Predictions of a model fitted to DFT for real and hypothetical materials (not simulated directly)

We ran ML-r2SCAN+rVV10 with HSE06 band edges on the selenium vacancy (V_Se) in Ba5Mg5Se8S2 in Pna2_1 (defect formation energy minimized over growth conditions) (remark: further charges may be stable) and found that its ΔHf (EF = E_VBM + Eg/2) is 0.24 eV.
We ran ML-r2SCAN with HSE06 band edges on tellurium-site tantalum (Ta_Te) in Cu2HfTe3 in C2/m (defect formation energy minimized over growth conditions) (remark: further charges may be stable) and found that its ΔHf (EF = E_VBM + Eg/2) is 3.45 eV.
We ran an ML model of the study of a defect (r2SCAN, against HSE06's band edges, with one trapped carrier's self-interaction removed) on oxygen-site barium (Ba_O) in La3Ga5O12 (lanthanum gallium garnet) in Ia-3d (remark: further charges may be stable) and found that its E_form (mid-gap Fermi level, growth conditions favoring the defect) is 3.86 eV.
When Te on Sb's site in In3SbAsP in Cm (in the growth that favours it most) is calculated with ML-r2SCAN+rVV10 with HSE06 band edges (remark: further charges may be stable), the ΔHf (EF = E_VBM + Eg/2) is -0.12 eV.
We ran ML-r2SCAN with HSE06 band edges on germanium-site vanadium in Cu2ZnGeSe2S2 in Pmn2_1 (defect formation energy minimized over growth conditions) (remark: further charges may be stable) and found that its ΔHf (EF = E_VBM + Eg/2) is 1.05 eV.
We ran ML-r2SCAN with HSE06 band edges on N on O's site in AgInW2O8 in P2/c (in the growth that favours it most) (remark: further charges may be stable) and found that its ΔHf (EF = E_VBM + Eg/2) is 3.55 eV.
When antimony-site oxygen (O_Sb) in RbSb2 in C2/m (defect formation energy minimized over growth conditions) is calculated with ML-r2SCAN+rVV10 with HSE06 band edges (remark: further charges may be stable), the ΔHf (EF = E_VBM + Eg/2) is 1.30 eV.
We ran ML-r2SCAN with HSE06 band edges on Pm on Zn's site in K2Zn(H2P2O7)2·2H2O in P-1 (in the growth that favours it most) (remark: further charges may be stable) and found that its ΔHf (EF = E_VBM + Eg/2) is 1.81 eV.
When Tl on Al's site in AlP in F-43m is calculated with an ML model of the study of a defect (r2SCAN, against HSE06's band edges) (remark: further charges may be stable), the E_form (mid-gap Fermi level, growth conditions favoring the defect) is 0.89 eV.
We ran ML-r2SCAN with HSE06 band edges on Li on Zn's site in Zn2MoO4(TeO3) in P21 (in the growth that favours it most) (remark: further charges may be stable) and found that its ΔHf (EF = E_VBM + Eg/2) is 0.53 eV.
We ran ML-r2SCAN+rVV10 with HSE06 band edges on bismuth-site yttrium (Y_Bi) in La3Au3Bi4 in I-43d (defect formation energy minimized over growth conditions) (remark: further charges may be stable) and found that its ΔHf (EF = E_VBM + Eg/2) is 2.29 eV.
We ran ML-r2SCAN with HSE06 band edges on lanthanum-site uranium (U_La) in La3GaO6 in Cmc2_1 (defect formation energy minimized over growth conditions) (remark: further charges may be stable) and found that its ΔHf (EF = E_VBM + Eg/2) is 0.45 eV.
We ran ML-r2SCAN with HSE06 band edges on interstitial selenium (Se_i) in Ag2GeSiSe4 in Pmn2_1 (defect formation energy minimized over growth conditions) (remark: further charges may be stable) and found that its ΔHf (EF = E_VBM + Eg/2) is 1.35 eV.
When europium at an interstitial site (Eu_i) in Sc3GaO6 in Ia-3 is calculated with an ML model of the study of a defect (r2SCAN, against HSE06's band edges) (remark: further charges may be stable), the E_form (mid-gap Fermi level, growth conditions favoring the defect) is 2.28 eV.
We ran ML-r2SCAN with HSE06 band edges on the zinc vacancy (V_Zn) in Mg2ZnO3 in C2/c (defect formation energy minimized over growth conditions) (remark: further charges may be stable) and found that its ΔHf (EF = E_VBM + Eg/2) is 0.79 eV.
We ran an ML model of the study of a defect (r2SCAN, against HSE06's band edges) on interstitial As in Mg2C in Fm-3m (remark: further charges may be stable) and found that its E_form (mid-gap Fermi level, growth conditions favoring the defect) is 5.66 eV.
When Mg on S's site in CuSCN in P63mc is calculated with an ML model of the study of a defect (r2SCAN, against HSE06's band edges) (remark: further charges may be stable), the E_form (mid-gap Fermi level, growth conditions favoring the defect) is 3.74 eV.
We ran an ML model of the study of a defect (r2SCAN, against HSE06's band edges) on hydrogen at an interstitial site (H_i) in MgGeO3 (magnesium metagermanate) in R-3 (remark: further charges may be stable) and found that its E_form (mid-gap Fermi level, growth conditions favoring the defect) is 0.83 eV.
We ran ML-r2SCAN+rVV10 with HSE06 band edges on antisite tin on the tellurium sublattice (Sn_Te) in SnGe2Te3 in Cm (defect formation energy minimized over growth conditions) (remark: further charges may be stable) and found that its ΔHf (EF = E_VBM + Eg/2) is 1.12 eV.
We ran ML-r2SCAN with HSE06 band edges on Cu vacancy in CuAu2F8 in P21/c (in the growth that favours it most) (remark: further charges may be stable) and found that its ΔHf (EF = E_VBM + Eg/2) is 1.63 eV.
We ran an ML model of the study of a defect (r2SCAN+rVV10, against HSE06's band edges) on hydrogen at an interstitial site (H_i) in Hg3CdTe4 in P-43m (remark: further charges may be stable) and found that its E_form (mid-gap Fermi level, growth conditions favoring the defect) is 1.28 eV.
We ran an ML model of the study of a defect (r2SCAN, against HSE06's band edges) on bismuth-site strontium (Sr_Bi) in Bi12SnO20 in I23 (remark: further charges may be stable) and found that its E_form (mid-gap Fermi level, growth conditions favoring the defect) is 0.57 eV.
We ran ML-r2SCAN with HSE06 band edges on the oxygen vacancy (V_O) in MgNb2O6 (magnesium metaniobate) in Pbcn (defect formation energy minimized over growth conditions) (remark: further charges may be stable) and found that its ΔHf (EF = E_VBM + Eg/2) is -0.07 eV.
When oxygen-site arsenic (As_O) in NaBr·2H2O in P2_1/c (defect formation energy minimized over growth conditions) is calculated with ML-r2SCAN+rVV10 with HSE06 band edges (remark: further charges may be stable), the ΔHf (EF = E_VBM + Eg/2) is 2.84 eV.
We ran ML-r2SCAN with HSE06 band edges on N on O's site in K3Ca2TaO6 in C2/m (in the growth that favours it most) (remark: further charges may be stable) and found that its ΔHf (EF = E_VBM + Eg/2) is 1.60 eV.
When oxygen at an interstitial site (O_i) in Ag2HgSnTeS3 in Cm is calculated with an ML model of the study of a defect (r2SCAN+rVV10, against HSE06's band edges) (remark: further charges may be stable), the E_form (mid-gap Fermi level, growth conditions favoring the defect) is 1.54 eV.
When arsenic-site selenium (Se_As) in K2TiAs2 in Ibam (defect formation energy minimized over growth conditions) is calculated with ML-r2SCAN+rVV10 with HSE06 band edges (remark: further charges may be stable), the ΔHf (EF = E_VBM + Eg/2) is 0.55 eV.
We ran an ML model of the study of a defect (r2SCAN+rVV10, against HSE06's band edges) on interstitial Cu in Sb2Se3 in R-3m (remark: further charges may be stable) and found that its E_form (mid-gap Fermi level, growth conditions favoring the defect) is 0.52 eV.
When zinc-site lithium (Li_Zn) in Sr2ZnS3 in Pnma (defect formation energy minimized over growth conditions) is calculated with ML-r2SCAN with HSE06 band edges (remark: further charges may be stable), the ΔHf (EF = E_VBM + Eg/2) is -0.49 eV.
We ran ML-r2SCAN+rVV10 with HSE06 band edges on zinc-site aluminum (Al_Zn) in MgCdZn2Se4 in I-42m (defect formation energy minimized over growth conditions) (remark: further charges may be stable) and found that its ΔHf (EF = E_VBM + Eg/2) is -0.39 eV.
We ran ML-r2SCAN+rVV10 with HSE06 band edges on the selenium vacancy (V_Se) in SrHgSe2 in Pmc2_1 (defect formation energy minimized over growth conditions) (remark: further charges may be stable) and found that its ΔHf (EF = E_VBM + Eg/2) is 0.94 eV.
When antisite scandium on the gallium sublattice (Sc_Ga) in GaScP2 in I-42d (defect formation energy minimized over growth conditions) is calculated with ML-r2SCAN with HSE06 band edges (remark: further charges may be stable), the ΔHf (EF = E_VBM + Eg/2) is 1.08 eV.